Estimates for ideal, clean interfaces

Formula & Theory & Remark & Result \\
\hline
Ce(111) deposited on FeB-type TiSi(210) & estimated r²SCAN+rVV10 & this method has passed no lab check, and failed one on pairs that react & interfacial cleavage energy 2.54 J/m² \\
Pm-3m VTc(100) on Pm-3n V3Si(100) & estimated r²SCAN+rVV10 & - & work of separation (WoS) 5.26 J/m² \\
Pm-3m TbZn(110) on P63/mmc Ti2InN(0001) & estimated r²SCAN+rVV10 & - & work of separation (WoS) 3.22 J/m² \\
F-43m GaSb(100) grown on R-3m Ca$_{2}$PI(10-14) & estimated r²SCAN+rVV10 & - & work of separation (WoS) 0.95 J/m² \\
I-42d CuInS$_{2}$(110) grown on R-3m Sr$_{2}$NBr(10-14) & estimated r²SCAN+rVV10 & - & work of separation (WoS) 0.81 J/m² \\
P-6m2 ZrTe(10-10) on Cmme Pb2OClF(111) & estimated r²SCAN+rVV10 & this method failed a lab check: work of separation & work of separation (WoS) 0.29 J/m² \\
Pnma Ru2Si(001) on Pmmn Ag3Sn(100) & estimated r²SCAN+rVV10 & - & work of separation (WoS) 2.4 J/m² \\
Im-3m Ta(111) grown on P6$_{3}$/mmc Ti(0001) & estimated r²SCAN+rVV10 & - & work of separation (WoS) 4.88 J/m² \\